# Surrogate-model predictions for materials that may not exist

Calculations on K<sub>2</sub>Rb<sub>4</sub>SrNdBr<sub>11</sub> (space group P-1, no. 2) with ML-r²SCAN+rVV10 yield a heat of formation of -2.09 eV per atom.

With ML-r²SCAN, we obtain for LiMg<sub>4</sub>Sc(PO<sub>4</sub>)<sub>4</sub> (space group P-1, no. 2) an estimated band-gap energy of 5.31 eV.